| Crystal | Symmetry | System | Theory | Remark | Result |
|---|---|---|---|---|---|
| Bi3Te2S | #164 | - | ML-r2SCAN meta-GGA | - | plasma frequency ωp 0.33 eV |
| Ru(0001) on TiO2(001) (brookite type) | - | - | ML-r2SCAN+rVV10 | this method failed a lab check | interfacial cleavage energy 1.59 J/m² |
| SiTeSe | #11 | (11-3) slab | ML-RPBE | - | RPBE ΔE_ads(*N) 0.83 eV |
| Fe3Ge3Te3NO5 | #166 | - | ML-r2SCAN+U | - | E_f -0.87 eV/atom |
| Cr3Cu3NiMoC8 | P4mm | - | ML-HSE06 hybrid DFT | - | estimated energy band gap 0.00 eV |
| P42/ncm AuBr(001) on Pnna BiNbO4(010) | - | - | ML-r2SCAN+rVV10 with HSE06 band edges | - | VBO (film − the substrate) 0.30 eV |
| non-crystalline Ni34Si56W10 (ρ = 2.305 g/cm³) | - | - | ML-r2SCAN+rVV10 | a learned potential made the glass | E-modulus 151 GPa |
| RhFe2Si | #216 | - | ML-r2SCAN meta-GGA | - | plasma frequency ωp 5.14 eV |
| NiTe2/single-layer Sb2Te3 | - | - | ML-r2SCAN+rVV10 | - | unrelaxed interfacial cleavage energy 0.31 J/m² |
| La2Ca6Pt | Fm-3m | - | ML-r2SCAN meta-GGA | - | shear modulus 11.7 GPa |
| amorphous Zr37Si34Sc29 oxide | - | - | an ML model of a learned potential | - | mass density ρm 3.84 g cm⁻³ |
| PtNbB | #63 | B diffusion via vacancies, path: the easiest | ML-r2SCAN on a learned potential's paths | - | diffusion energy barrier 1.54 eV |
| RuFeCaSi2 | #119 | (116) slab | ML-r2SCAN meta-GGA | - | vacuum work function 3.82 eV |
| amorphous Lu0.6P0.4O1.16N0.5/Ga2AsP interface | - | - | ML-r2SCAN with hybrid band edges | a learned potential made the glass; this method failed a lab check | ΔEc (insulator relative to the semiconductor) 2.20 eV |
| Bi-doped Cu at 600 K | - | - | ML-r2SCAN meta-GGA | - | ΔG_seg at grain boundaries -1.03 eV |
| crystalline NbAlN2 in contact with amorphous ZrO2 | - | - | ML-r2SCAN meta-GGA | a learned potential made the glass; this method failed a lab check | effective metal work function 3.84 eV |
| RhRuCrSi | #216 | - | ML-r2SCAN meta-GGA | - | shear modulus 104 GPa |
| Cu3Mg | #59 | (100) slab | ML-r2SCAN meta-GGA | - | surface energy γ 1.29 J/m² |
| Mg4GeCa | #123 | - | ML-r2SCAN meta-GGA | - | plasma frequency ωp 4.39 eV |
| Ni8Sb3P5 | #71 | - | ML-r2SCAN meta-GGA | without LO-TO splitting | ω_max(Γ) 414 cm⁻¹ |
| CeS2 | Pnma | S migration by the vacancy mechanism, path: the easiest | ML-r2SCAN on a learned potential's paths | - | diffusion energy barrier 0.49 eV |
| NbRh3 on Si(001) | - | - | ML-r2SCAN meta-GGA | - | interfacial energy per unit area (γ_int) -0.83 J/m² |
| PbLu2O5 | #15 | (20-1) slab | ML-r2SCAN meta-GGA | - | ionization potential 6.33 eV |
| amorphous Al62Te24Cu14 oxide | - | - | ML-r2SCAN+rVV10 | a learned potential made the glass | E-modulus 104 GPa |
| Y2ScN3 | P-3m1 | - | ML-r2SCAN meta-GGA | - | bulk modulus K 182 GPa |
| YPb3AsSe3 | #221 | - | ML-r2SCAN+rVV10 | - | shear modulus 33.5 GPa |
| Bi4PoTe4Se | #10 | Te_{Bi}, under the most favorable growth conditions for the defect | ML-r2SCAN+rVV10 with HSE06 band edges | further charges may be stable | ΔHf (EF = E_VBM + Eg/2) 0.47 eV |
| Cu(111)/single-layer SnS2 | - | - | ML-r2SCAN+rVV10 | - | unrelaxed interfacial cleavage energy 1.96 J/m² |
| Y5Cu3 | C2/m | - | ML-r2SCAN meta-GGA | - | E_f -0.14 eV/atom |
| CsCuWTe4 | I-4 | (001) surface | ML-r2SCAN meta-GGA | - | surface energy γ 0.08 J/m² |
| UBa3TlS6 | #167 | - | ML-r2SCAN+rVV10 | - | E_f -1.98 eV/atom |
| MgWN2 | P63/mmc | - | ML-r2SCAN meta-GGA | - | shear modulus 215 GPa |